These calculated values have been blurred a little, so none is exact

Q: What does approximate HSE give for the magnesium–oxygen complex (MgSi–OC) in 4H-CSi?
A: The association energy (Mg_Si[2−] + O_C[+] ⇌ (Mg_Si-O_C)[−], energy cost of separating the pair) is 2.17 eV.

Task: estimate the approximate HSE result for the carbon–germanium complex (CO–GeAl) in sapphire (Al2O3) (remark: C_O–Ge_Al(+3) has rearranged away from the named sites).
Answer: association energy (C_O[2+] + Ge_Al[+] ⇌ (C_O-Ge_Al)[3+], energy cost of separating the pair) 0.46 eV